Output of a DFT surrogate for materials that may not exist (not simulated directly):

formula  symmetry  system  method  remark  result
Sr$_2$SnGe$_2$  P4/mbm, No. 127  -  ML-r²SCAN  -  estimated bandgap 0.00 eV
Sr2CePaN4  P2/m  -  ML-r²SCAN  -  modulus of rigidity 69 GPa
NaCoCrF$_6$  P4$_2$nm, No. 102  -  ML-r2SCAN+U  -  estimated bandgap 3.38 eV
TlIn3Te5  C2/m  (001) surface, from the bulk band edges  ML-r²SCAN  -  IP 5.10 eV
a-Zr$_{0.7}$B$_{0.3}$O$_{0.5}$N$_{0.9}$  -  -  ML-r2SCAN+rVV10  a learned potential made the glass  E$_{form}$ -2.11 eV/atom
Hf3TiPt4  Im-3m  (100) surface  ML-r²SCAN  -  electron work function 4.40 eV
Ga$_2$Se$_5$  Cc, No. 9  temperature: 300 K  ML-r2SCAN+rVV10  -  k$_L$ (no isotope scattering) 2.32 W/mK
Bi$_{23}$ScGe$_2$O$_{40}$  P1, No. 1  -  ML-r²SCAN  -  m$_h$ 5.5 m0
In$_x$Ga$_{1-x}$As (x = 0.125)/Al$_x$Ga$_{1-x}$As (x = 0.5625) heterostructure (substrate: GaAs(110))  -  -  ML-HSE06 with spin–orbit coupling  this method failed a lab check  E$_v$(In$_{0.125}$Ga$_{0.875}$As) - E$_v$(Al$_{0.5625}$Ga$_{0.4375}$As) 0.40 eV
LiCuB$_5$TeO$_{12}$  Fm$\bar{3}$m, No. 225  -  ML-r²SCAN  -  E$_{form}$ -2.03 eV/atom
CuAu(101)/YB$_2$(10$\bar{1}$1)  -  -  ML-r2SCAN+rVV10  this method failed a lab check  work of separation (WoS) 2.65 J/m²
In$_4$Se$_3$(010) (Pnnm) on Sr$_3$SiO(010) (Pnma)  -  -  ML-r2SCAN+rVV10  this method failed a lab check  work of interfacial separation 1.12 J/m²
Ba$_4$Fe$_4$O$_{11}$  P1, No. 1  -  ML-r2SCAN+U, with HSE06's ε∞  -  ε$_s$ 21.8
CuPd(110)/BaO(001)  -  -  ML-r2SCAN+rVV10  this method failed a lab check  work of separation (WoS) 1.08 J/m²
SrMg$_2$Cd$_9$  I4$_1$/amd, No. 141  -  ML-r²SCAN  -  ω$_p$ 3.85 eV
amorphous Ti89Zr11 oxynitride with 9% N  -  -  ML-r2SCAN with HSE06's shift  a learned potential made the glass; this method failed a lab check  estimated E$_g$ (Tauc) 3.61 eV